Estimates, from a fitted model

# ML-estimated enthalpy of formation ΔH_f [eV/atom]; ML-estimated thermal conductivity κ [W/(m K)]; ML-estimated bulk modulus [gigapascals]; ML-estimated fusion temperature [K]
Gd2Pb, -0.66 3.12 52 1755
Cs₉Y₃Fe₂Br₂₄ (cesium yttrium iron bromide), -1.9 0.62 15 897
Hg₂C₆ (mercury carbide), 0.50 27.0 44 1017
TaSb, -0.24 10.1 140 2035
CuV₀.₂₅As₀.₇₅O₅.₅H₄, -1.2 2.14 42 740
La5Co3S12, -1.8 1.49 70 1577
TiAgNO, -1.5 2.97 140 1549
CuZrO3, -2.6 4.22 110 2007